These calculated values have been blurred a little, so none is exact.

At the approximate DFT (r2SCAN) level, the transition level above valence band (0/-1) for a defect pair of tantalum replacing hafnium and magnesium replacing hafnium in ordered Hf0.5Zr0.5O2 (Pc, monoclinic, ordered alloy) is 0.28 eV.
For a system consisting of P on Te's site next to P on Te's site in zinc-blende CdTe (F-43m) (remark: a lower state of P_Te–P_Te(+1) may be missing), the approximate DFT (r2SCAN) transition level above valence band (+2/+1) is -0.03 eV.
According to approximate hybrid DFT (HSE06), the transition level above valence band (+1/0) for a defect pair of titanium replacing hafnium and boron replacing silicon in hafnon (HfSiO4) (remark: the host may rearrange around B_Si–Ti_Hf(+1)) equals 0.79 eV.
If you need the transition level above valence band (-2/-4) for a defect pair of boron replacing beryllium and boron replacing beryllium in α-BeO (remark: the host may rearrange around B_Be–B_Be(-4); B_Be–B_Be(-4) may not be converged), approximate PBE0 gives about 8.61 eV.
Next is a defect pair of phosphorus replacing silicon and carbon replacing silicon in beta-Si3N4 (P63/m, hexagonal), where approximate hybrid DFT (HSE06) puts the transition level above valence band (0/-1) at about 4.18 eV.
Result for O on N's site next to Zr on Al's site in wurtzite AlN (P63mc), approximate hybrid DFT (HSE06) level, transition level above valence band (0/-1): 5.0 eV.
Note that the approximate DFT (r2SCAN) transition level above valence band (-2/-3) for Li on Ga's site next to N on O's site in β-Ga2O3 (C2/m) is 3.05 eV.
For the transition level above valence band (+2/+1) for a defect pair of interstitial copper and zinc replacing aluminum in alpha-Al2O3 (remark: Zn_Al–Cu_i(+2) can rearrange into a lower defect; Zn_Al–Cu_i can rearrange into a lower defect), the approximate hybrid DFT (HSE06) value is about 1.2 eV.
If you need the transition level above valence band (+1/0) for a defect pair of yttrium replacing aluminum and lanthanum replacing aluminum in alpha-Al2O3 (R-3c, rhombohedral), approximate PBE0 gives about 1.26 eV.
For Si on Al's site next to Zr on Al's site in alpha-Al2O3 (R-3c) (remark: some electrons of Si_Al–Zr_Al(-3) may be the host's own; some electrons of Si_Al–Zr_Al(-4) may be the host's own), the transition level above valence band (-3/-4) expected from approximate hybrid DFT (HSE06) is 7.28 eV.
Note that the approximate PBE0 transition level above valence band (+2/+1) for a defect pair of a missing oxygen atom and aluminum replacing hafnium in ordered Hf0.5Zr0.5O2 (Pc, monoclinic, ordered alloy) is about 0.5 eV.
The predicted transition level above valence band (-1/-2) for a defect pair of interstitial hydrogen and zirconium replacing aluminum in w-AlN (remark: at or just beyond a band edge in HSE06), using approximate hybrid DFT (HSE06), is 5.6 eV.
Approximate DFT (r2SCAN) | a defect pair of interstitial fluorine and zirconium replacing hafnium in monoclinic HfO2 (remark: the host may rearrange around Zr_Hf–F_i(0); Zr_Hf–F_i can rearrange into a lower defect) | transition level above valence band (0/-1) | about 0.16 eV
Checked the approximate hybrid DFT (HSE06) transition level above valence band (-1/-3) for a defect pair of yttrium replacing lanthanum and germanium replacing lanthanum in hexagonal La2O3 (P-3m1, trigonal) (remark: Ge_La–Y_La(-1) has rearranged away from the named sites; the host may rearrange around Ge_La–Y_La(-1); the host may rearrange around Ge_La–Y_La(-3)) and got 4.2 eV.
Approximate hybrid DFT (HSE06) predicts the transition level above valence band (+5/+4) for C on O's site next to Ge on Al's site in α-Al2O3 (R-3c) (remark: C_O–Ge_Al(+5) may not be converged; C_O–Ge_Al(+4) may not be converged; the host may rearrange around C_O–Ge_Al(+4)) to be about 0.72 eV.
For the transition level above valence band (+1/0) of a defect pair of yttrium replacing aluminum and hafnium replacing aluminum in 2H-AlN, approximate DFT (r2SCAN) yields 3.79 eV.
The short answer is that the approximate PBE0 transition level above valence band (+7/+5) for N on O's site next to W on In's site in InGaZnO4 (P2/m, an ordered alloy) (remark: N_O–W_In(+7) has rearranged away from the named sites; N_O–W_In(+7) may not be converged; N_O–W_In(+5) is lower with its parts further apart; the host may rearrange around N_O–W_In(+5); N_O–W_In(+5) may not be converged) is about 0.5 eV.
Turning to a defect pair of silicon replacing boron and oxygen replacing nitrogen in BN (F-43m, cubic), the approximate PBE0 transition level above valence band (+2/0) amounts to about 4.19 eV.
